Surrogate-model predictions

{"formula": "Fm-3m Ag(110) deposited on C2/m BiSe2(100)", "xc": "surrogate r2SCAN+rVV10", "remark": "this method failed a lab check: work of separation", "work of interfacial separation [J m-2]": 1.2}
{"formula": "Cmcm HfSi2(010) deposited on Pm-3m TiRu(111)", "xc": "surrogate r2SCAN+rVV10", "work of interfacial separation [J m-2]": 5.3}
{"formula": "C2/m Pt3Si(11-1) deposited on P63/mmc NiSb(10-10)", "xc": "surrogate r2SCAN+rVV10", "work of interfacial separation [J m-2]": 2.4}
{"formula": "Pm-3m MgPd(111) deposited on Pm-3m HoTl(111)", "xc": "surrogate r2SCAN+rVV10", "work of interfacial separation [J m-2]": 2.6}
{"formula": "P63/mmc Mg(0001) deposited on P42/mnm CrO2(101)", "xc": "surrogate r2SCAN+rVV10", "work of interfacial separation [J m-2]": 2.7}
{"formula": "Pm-3m YAg(111) deposited on I4/m Ti5Te4(110)", "xc": "surrogate r2SCAN+rVV10", "work of interfacial separation [J m-2]": 1.3}
{"formula": "Fm-3m Al(100) deposited on R-3m PtTe(0001)", "xc": "surrogate r2SCAN+rVV10", "work of interfacial separation [J m-2]": 0.9}
{"formula": "Pnma Co2Si(001) on Cmcm NbB(111)", "xc": "surrogate r2SCAN+rVV10", "work of interfacial separation [J m-2]": 4.4}
{"formula": "Pnma Cr3C2(001) deposited on I41md NbAs(001)", "xc": "surrogate r2SCAN+rVV10", "work of interfacial separation [J m-2]": 4.6}
{"formula": "Fm-3m ZrN(100) deposited on Pna21 ZnSiN2(100)", "xc": "surrogate r2SCAN+rVV10", "remark": "this method failed a lab check: work of separation", "work of interfacial separation [J m-2]": 2.1}
{"formula": "I4/mmm Ba4Sb2O(001) deposited on P42/nmc ZrO2(001)", "xc": "surrogate r2SCAN+rVV10", "work of interfacial separation [J m-2]": 0.7}
{"formula": "Im-3m Cr(110) on P2/c InTaO4(110)", "xc": "surrogate r2SCAN+rVV10", "remark": "this method failed a lab check: work of separation", "work of interfacial separation [J m-2]": 2.4}
{"formula": "P63/mmc PtSb(10-10) deposited on P63/mmc CuS(0001)", "xc": "surrogate r2SCAN+rVV10", "work of interfacial separation [J m-2]": 0.9}
{"formula": "F-43m ScPdSb(100) on F-43m CdSe(110)", "xc": "surrogate r2SCAN+rVV10", "work of interfacial separation [J m-2]": 0.9}
{"formula": "R-3 CrGeTe3(0001) deposited on R-3m NaHoS2(0001)", "xc": "surrogate r2SCAN+rVV10", "work of interfacial separation [J m-2]": 0.3}
{"formula": "Fm-3m LaN(100) deposited on I4/mcm Ba3SiO5(001)", "xc": "surrogate r2SCAN+rVV10", "work of interfacial separation [J m-2]": 0.7}
{"formula": "C2/m Ni3Sn4(100) deposited on Pnma Ru2Si(001)", "xc": "surrogate r2SCAN+rVV10", "work of interfacial separation [J m-2]": 3.5}
{"formula": "Pm-3m LuMg(100) deposited on C2/m Ga2O3(100)", "xc": "surrogate r2SCAN+rVV10", "remark": "this method failed a lab check: work of separation", "work of interfacial separation [J m-2]": 2.7}
{"formula": "C2/m TaAs2(10-1) on P63/mcm Zr5Si3(10-10)", "xc": "surrogate r2SCAN+rVV10", "work of interfacial separation [J m-2]": 3.1}
{"formula": "I41md NbP(001) deposited on Cmcm CrB(111)", "xc": "surrogate r2SCAN+rVV10", "work of interfacial separation [J m-2]": 4.7}
{"formula": "Pm-3m NbIr3(111) on Fd-3m LaMg2(111)", "xc": "surrogate r2SCAN+rVV10", "work of interfacial separation [J m-2]": 3.3}
{"formula": "P4/mmm TiAlN2(001) [rock salt (100)] deposited on Fm-3m Rb2TeCl6(111)", "xc": "surrogate r2SCAN+rVV10", "remark": "this method failed a lab check: work of separation", "work of interfacial separation [J m-2]": 1.3}
{"formula": "Ca(111) on BeO(10−10) (wurtzite structure)", "xc": "surrogate r2SCAN+rVV10", "remark": "this method failed a lab check: a work of adhesion's change between two substrates", "work of separation (WoS) [J m-2]": 0.5}
{"formula": "Pm-3m NiAl(110) deposited on C2/m NbTe2(20-1)", "xc": "surrogate r2SCAN+rVV10", "work of interfacial separation [J m-2]": 1}